Crystal, Symmetry, Theory, Birefringence in the long-wavelength limit
CsGeF5, P4/mmm, ML-r2SCAN shifted to the HSE06 gap, 0.0097
In2SrCa2As4, C2/m, ML-r2SCAN+rVV10 shifted to the HSE06 gap, 0.242
Y3DyNa3KO8, C2/c, ML-r2SCAN shifted to the HSE06 gap, 0.048
CsLa3CBr6, C2/m, ML-r2SCAN+rVV10 shifted to the HSE06 gap, 0.33
Cd3BeBr8, R-3m, ML-r2SCAN+rVV10 shifted to the HSE06 gap, 0.039
SrRuO4F, P-1, ML-r2SCAN shifted to the HSE06 gap, 0.177
Ba3TeS2, Immm, ML-r2SCAN+rVV10 shifted to the HSE06 gap, 0.0053
Ga4InSb5, Imm2, ML-r2SCAN+rVV10 shifted to the HSE06 gap, 0.0132
Cs3PdF6, P21/m, ML-r2SCAN shifted to the HSE06 gap, 0.0226
HfTiO4, I41md, ML-r2SCAN shifted to the HSE06 gap, 0.117
Mo2InNaO8, P-1, ML-r2SCAN shifted to the HSE06 gap, 0.054
Mn3Tl4Cl10, I4/mmm, ML-r2SCAN+U+rVV10 shifted to the HSE06 gap, 0.0052
TlBTe2, R-3m, ML-r2SCAN+rVV10 shifted to the HSE06 gap, 0.247
AlInMgS4, Imma, ML-r2SCAN shifted to the HSE06 gap, 0.0199
KPa(AsO4)2, P-3m1, ML-r2SCAN shifted to the HSE06 gap, 0.039
NiPb2Cs3F9, C2/m, ML-r2SCAN shifted to the HSE06 gap, 0.0064
Ru2Sr5O10, C222_1, ML-r2SCAN shifted to the HSE06 gap, 0.069
NbTiCrO6, P4_2nm, ML-r2SCAN+U shifted to the HSE06 gap, 0.125
GaAgGeS4, P1, ML-r2SCAN shifted to the HSE06 gap, 0.044
AlCsS2, C2/c, ML-r2SCAN+rVV10 shifted to the HSE06 gap, 0.060
Zn2Mn10Ca5Sr3O30, Cmmm, ML-r2SCAN shifted to the HSE06 gap, 0.046
MoO8P2, Pnma, ML-r2SCAN shifted to the HSE06 gap, 0.105
Cs2ZnCu2Br3Cl3, Cmcm, ML-r2SCAN+rVV10 shifted to the HSE06 gap, 0.043
TiAgF4, C2/c, ML-r2SCAN+U shifted to the HSE06 gap, 0.060